# Values estimated by a neural network (not simulated directly)

When AuCrO2 in #194 is calculated with ML-r²SCAN, the ε_elec from r2SCAN is 8.7.
When a TiB(101) (Pnma)/LuMg(100) (Pm-3m) stack is calculated with ML-r2SCAN+rVV10 (remark: this method failed a lab check), the W_sep is 3.45 J/m2.
We ran ML-DD-RSH-CAM on a Cu_i center in GeO6Se2 in #14 (remark: further charges may be stable) and found that its (0/+1) thermodynamic transition level above the valence band edge is 5.21 eV.
We ran ML-r²SCAN on Ba3BeK6O13Sn6 in #1 and found that its high-frequency dielectric constant ε∞ is 4.05.
When Ca on an amorphous Al2O3 substrate is calculated with ML-r²SCAN (remark: a learned potential made the glass), the work of separation W_sep without relaxation is 2.82 J/m2.
We ran an ML model of a learned potential on amorphous Mg39Ga35Gd26 oxide and found that its mass density is 4.46 g/cm^3.
We ran ML-HSE06 with spin–orbit coupling on GaP0.5Sb0.5/In0.125Ga0.875As on GaAs(001) (remark: this method failed a lab check) and found that its valence band offset of GaP0.5Sb0.5 with respect to In0.125Ga0.875As is 0.34 eV.
When TlBaYSi3O9 in P21/c is calculated with ML-r2SCAN, without spin-orbit coupling, averaged at 300 K, over all directions, the average hole effective mass is 7.4 m_0.
When an In(101)/CdF2(111) (fluorite type) stack is calculated with ML-r2SCAN+rVV10 with HSE06 band edges, the electron injection barrier is 0.13 eV.
We ran ML-r2SCAN+rVV10 on amorphous Zn44In26Ga20Al10 oxide (remark: a learned potential made the glass) and found that its mass density is 5.63 g/cm^3.
When In2O3(100) (Ia-3) on a CuInSe2(101) (I-42d) substrate is calculated with ML-r2SCAN+rVV10 with HSE06 band edges, the valence band offset of In2O3 with respect to CuInSe2 is -2.24 eV.
When In6Sb5 in I4/mmm is calculated with ML-PBEsol, the rigidity modulus is 21.6 GPa.
We ran ML-r²SCAN on paired Rb-on-Sb and Sb-on-Rb antisites in O8P2RbSb in #148 (charge: 0) and found that its total energy change on exchanging the positions of two nearby atoms is 7.37 eV.
We ran ML-r2SCAN+rVV10 on amorphous Si0.52Al0.48O0.936N0.55 (remark: a learned potential made the glass) and found that its formation energy per atom (E_form) is -2.30 eV atom⁻¹.
We ran ML-r²SCAN on MoNb on an amorphous SiO2 substrate (remark: a learned potential made the glass) and found that its work of separation W_sep without relaxation is 2.02 J/m2.
When Al15Ge8ScSe8 in #5 is calculated with ML-r2SCANh, the estimated E_gap is 1.79 eV.